The following values are all machine-learning estimates of the named functional's results, rather than calculations or measurements. Some random noise has been added.

For a system consisting of Ag(001) on ZrO2(101) (tetragonal zirconia structure) with 8.8 F atoms per square nanometre trapped beneath the film (remark: this method failed a lab check: a work of adhesion's change between two substrates), the ML-predicted r2SCAN+rVV10 relaxed adhesion energy (work per area to split the interface, minimized over which surface keeps the impurity) is 1.22 J/m2.
Evaluating the pair stabilization energy (energy saved by combining two neutral defects into a neutral complex) for one Au atom in an interstitial position as a nearest neighbour of a single Sn atom replacing Ge in SiGe with ML-predicted HSE06 gives 0.6 eV.
For reference, the ML-predicted r2SCAN energy of segregation (dopant at the optimal interface site minus dopant in the semiconductor) for the Bi-on-Ge substitution at the interface between CaAg and Ge(001) (remark: an idealized interface) is about -1.83 eV.
Our ML-predicted r2SCAN estimate of the solute segregation energy (energy with the dopant at its preferred interface site less that with it in the semiconductor) for the Nb3Rh/SiGe(110) interface with the Al_Si substitutional defect (remark: an idealized interface) is about -1.25 eV.
If ML-predicted r2SCAN is used for a single Pt interstitial placed at the amorphous Zr0.9Y0.1O1.95-on-Si(001) interface (remark: an idealized interface; a learned potential made the glass), the resulting segregation energy (negative when the best interface site is more stable than a site inside the semiconductor) is -0.7 eV.
ML-predicted HSE06 puts the binding energy (drop in energy from two distant neutral defects to one neutral pair) for substitutional Sb on the As site immediately neighbouring one Br atom in place of a host As atom in zinc-blende GaAs at 0.5 eV.
The interfacial segregation energy (energy at the preferred interface site, taking the semiconductor interior as zero) that ML-predicted r2SCAN assigns to an interstitial C atom at the buried interface of BaGe6-covered Si(110) (remark: an idealized interface) is -0.75 eV.
We report the ML-predicted HSE06 neutral-state binding energy for the 1NN complex of a single S atom replacing O with the H_O substitutional defect in SnO2 as about 0.26 eV.
Next is one H atom in place of a host P atom directly beside substitutional As on the In site in InP, where ML-predicted HSE06 puts the pair dissociation energy (energy needed to split the neutral pair into isolated neutral defects) at 2.1 eV.
Density functional theory with ML-predicted HSE06 puts the neutral-pair binding energy for a pair of adjacent defects in zinc-blende CdTe comprising Se occupying one Te site and P substituting for Te at 0.1 eV.
